1. rutile-type TiO₂ (100) with a CoAl (110) overlayer: ML-r2SCAN+rVV10 (remark: this method failed a lab check) work of separation 1.11 J/m²
2. CaWO₃F₂ (P2₁/m): ML-DFT (r2SCAN) hole mass 4.5 m_e